Estimated by a model fitted to DFT

{"compound": "VRh₃(100) (Pm-3m) deposited on Ir₃Si₄(100) (Pnma)", "method": "ML-r²SCAN+rVV10", "ideal work of separation [J m-2]": 4.41}
{"compound": "Ag(110) (Fm-3m) deposited on TiAlN₂(001) (P4/mmm) [rock salt (100)]", "method": "ML-r²SCAN+rVV10", "ideal work of separation [J m-2]": 1.69}
{"compound": "InGaP₂(112) (P-4m2) [zincblende (110)] deposited on CdP₂(100) (Pna2₁)", "method": "ML-r²SCAN+rVV10", "ideal work of separation [J m-2]": 1}
{"compound": "P63/mmc WSe2(0001) on P-4m2 InGaP2(100) [zincblende (110)]", "method": "ML-r²SCAN+rVV10", "ideal work of separation [J m-2]": 0.3}
{"compound": "LuVO₄(100) (I4₁/amd) deposited on Y₂Ge₂O₇(100) (P4₃2₁2)", "method": "ML-r²SCAN+rVV10", "ideal work of separation [J m-2]": 1.23}
{"compound": "AgMg(110) coating on ZrSi(210) (FeB structure)", "method": "ML-r²SCAN+rVV10", "remark": "this method has passed no lab check, and failed one on pairs that react", "ideal work of separation [J m-2]": 2.13}
{"compound": "Zr₅Si₃(10-10) (P6₃/mcm) deposited on SrNb₂O₆(010) (P2₁/c)", "method": "ML-r²SCAN+rVV10", "remark": "this method failed a lab check: work of separation", "ideal work of separation [J m-2]": 2.19}
{"compound": "Cu₂SiSe₃(010) (Cc) deposited on RbNdS₂(10-11) (R-3m)", "method": "ML-r²SCAN+rVV10", "ideal work of separation [J m-2]": 0.44}
{"compound": "R-3m KTbS2(10-14) on P21 Te2O5(001)", "method": "ML-r²SCAN+rVV10", "ideal work of separation [J m-2]": 0.56}
{"compound": "R-3m Ti8C5(01-12) on Fm-3m ErSb(100)", "method": "ML-r²SCAN+rVV10", "ideal work of separation [J m-2]": 2.28}
{"compound": "Rh(111) coating on OsO₂(110) (rutile structure)", "method": "ML-r²SCAN+rVV10", "remark": "this method has passed no lab check, and failed one on pairs that react", "ideal work of separation [J m-2]": 2.33}
{"compound": "MgB₂(10-10) (P6/mmm) deposited on ZrB₁₂(111) (Fm-3m)", "method": "ML-r²SCAN+rVV10", "ideal work of separation [J m-2]": 3.91}
{"compound": "SrCO₃(101) (Pnma) deposited on SiO₂(001) (P4₁2₁2)", "method": "ML-r²SCAN+rVV10", "ideal work of separation [J m-2]": 1.54}
{"compound": "P63/mmc PdTe(10-10) on P6/mmm LaGa2(10-12)", "method": "ML-r²SCAN+rVV10", "ideal work of separation [J m-2]": 2.12}
{"compound": "I4/mmm TiGa3(001) on Pn-3m SiC2N4(110)", "method": "ML-r²SCAN+rVV10", "remark": "this method failed a lab check: work of separation", "ideal work of separation [J m-2]": 0.62}
{"compound": "ZnTe(110) (F-43m) deposited on Sc₂O₂S(0001) (P6₃/mmc)", "method": "ML-r²SCAN+rVV10", "ideal work of separation [J m-2]": 0.22}